# Estimates from a network trained on simulations for materials that may not exist (not first-principles results)

Mg2ZnTe3 (Cc, no. 9) was studied in ML-HSEsol, where its static dielectric constant equals 8.
LiAg3Pt2O6 (C2/m) was studied in ML-r2SCAN+D4, where its static dielectric constant equals 11.
KVSi2O6 (Pnma) was studied in ML-r2SCAN+U and HSE06, where its static dielectric constant equals 7.
Within ML-DFT (r2SCAN), LiCuCr7O14H5 (R3m) is found to have a static dielectric constant of 14.
Within ML-DFT (r2SCAN), InPm3B4O12 (R32, no. 155) is found to have a static dielectric constant of 13.
Within ML-r2SCAN and r2SCAN+rVV10, LaCP2Te6 (R-3) is found to have a static dielectric constant of 16.
FeCaF5 (P2_1/c, no. 14) was studied in ML-r2SCAN+U and HSE06, where its static dielectric constant equals 7.
Within ML-HSEsol, HfSi (F-43m) is found to have a static dielectric constant of 20.
Within ML-r2SCAN and r2SCAN+rVV10, C10H14N4O2 (Cc, no. 9) is found to have a static dielectric constant of 3.8.
Within ML-DFT (r2SCAN), C7H7Cl2NO2S (P-1, no. 2) is found to have a static dielectric constant of 4.0.
NaYSrTe2Se (Cmcm, no. 63) was studied in ML-r2SCAN and r2SCAN+rVV10, where its static dielectric constant equals 14.
W3TaCsSe2S6 (P-1, no. 2) was studied in ML-r2SCAN and r2SCAN+rVV10, where its static dielectric constant equals 10.
Within ML-r2SCAN+U and HSE06, V2K2P4O15 (P-1, no. 2) is found to have a static dielectric constant of 9.
H17C10N4F5 (R-3m, no. 166) was studied in ML-DFT (r2SCAN), where its static dielectric constant equals 3.8.
Rb9Eu3Sb2As4O18 (Imma) was studied in ML-PBEsol+U, where its static dielectric constant equals 13.
Within ML-DFT (r2SCAN), V3SbO10 (Immm, no. 71) is found to have a static dielectric constant of 79.